ML-DFT-r2SCAN predicts that BaF11Y3 (P-1) (temperature: 300) has an average LTC at room temperature excluding isotope scattering, from r2SCAN Boltzmann transport calculations of 2.14 W/m·K.
ML-DFT-r2SCAN predicts that Ca7Cd2N6 (C2/m) (calculated at 300 K) has a phonon thermal conductivity of the isotopically pure crystal of 2.48 W/m·K.
ML-DFT-r2SCAN gives Cu2MgGeTe4 (I-42m) (temperature: 300) an average LTC at room temperature excluding isotope scattering, from r2SCAN Boltzmann transport calculations of 6.5 W/m·K.
ML-DFT-r2SCAN gives Al3As11Ga6Ge6Te9 (P222_1) (calculated at 300 K) a phonon thermal conductivity of the isotopically pure crystal of 7.0 W/m·K.
ML-DFT-r2SCAN gives SrAg2TiS4 (P-1) (temperature: 300) an average LTC at room temperature excluding isotope scattering, from r2SCAN Boltzmann transport calculations of 0.46 W/m·K.
ML-DFT-r2SCAN predicts that LaErO3 (Pnma) (temperature: 300) has an average LTC at room temperature excluding isotope scattering, from r2SCAN Boltzmann transport calculations of 2.25 W/m·K.
ML-DFT-r2SCAN gives AgC4N4Ni (Cmcm) (calculated at 300 K) a phonon thermal conductivity of the isotopically pure crystal of 1.59 W/m·K.
ML-r²SCAN+rVV10 gives ZnBe2Te3 (Cc) (temperature: 300) an average LTC at room temperature excluding isotope scattering, from r2SCAN Boltzmann transport calculations of 21.0 W/m·K.
ML-r²SCAN+rVV10 predicts that Ba2TeSe (P4/mmm) (at 300 K) has a phonon thermal conductivity of the isotopically pure crystal of 5.7 W/m·K.
ML-DFT-r2SCAN gives Hf2O5S5Ti3 (P2_13) an average LTC at room temperature excluding isotope scattering, from r2SCAN Boltzmann transport calculations of 2.84 W/m·K.
ML-r²SCAN+rVV10 predicts that Ce2FrSe8Tl7 (P2_1/c) (temperature: 300) has an average LTC at room temperature excluding isotope scattering, from r2SCAN Boltzmann transport calculations of 0.39 W/m·K.
ML-r²SCAN+rVV10 gives AlAsGa2MgS4 (Cccm) (calculated at 300 K) a phonon thermal conductivity of the isotopically pure crystal of 10.6 W/m·K.
ML-DFT-r2SCAN predicts that O14P5Sm (P2_1/c) (calculated at 300 K) has a phonon thermal conductivity of the isotopically pure crystal of 1.51 W/m·K.
ML-r²SCAN+rVV10 gives La4AlN5 (Cmc21) (temperature: 300) an average LTC at room temperature excluding isotope scattering, from r2SCAN Boltzmann transport calculations of 2.89 W/m·K.
ML-r²SCAN+U predicts that manganotapiolite (manganese(II) tantalate) (calculated at 300 K) has a phonon thermal conductivity of the isotopically pure crystal of 6.4 W/m·K.
ML-r²SCAN+U gives O8Zn3Zr (P2) (calculated at 300 K) a phonon thermal conductivity of the isotopically pure crystal of 3.7 W/m·K.
ML-DFT-r2SCAN predicts that LaSe2TeY (I4mm) (temperature: 300) has an average LTC at room temperature excluding isotope scattering, from r2SCAN Boltzmann transport calculations of 1.78 W/m·K.
ML-r²SCAN+rVV10 gives Br6K3Sc (C2/c) (calculated at 300 K) a phonon thermal conductivity of the isotopically pure crystal of 0.39 W/m·K.
ML-r²SCAN+rVV10 gives K3La2S2Se4U (C2/m) (temperature: 300) an average LTC at room temperature excluding isotope scattering, from r2SCAN Boltzmann transport calculations of 3.19 W/m·K.
ML-r²SCAN+U gives CuFeLaO4 (Pmm2) (calculated at 300 K) a phonon thermal conductivity of the isotopically pure crystal of 5.3 W/m·K.
ML-r²SCAN+rVV10 predicts that AgHoSe2 (P-42_1m) (calculated at 300 K) has a phonon thermal conductivity of the isotopically pure crystal of 1.41 W/m·K.
ML-DFT-r2SCAN gives B3CsS5 (P2_12_12_1) (calculated at 300 K) a phonon thermal conductivity of the isotopically pure crystal of 0.73 W/m·K.
ML-r²SCAN+U gives cubic CsF3V (calculated at 300 K) a phonon thermal conductivity of the isotopically pure crystal of 4.9 W/m·K.
ML-r²SCAN+rVV10 gives CZGeSe (Cu2ZnGeSe4) (I-4) (temperature: 300) an average LTC at room temperature excluding isotope scattering, from r2SCAN Boltzmann transport calculations of 6.8 W/m·K.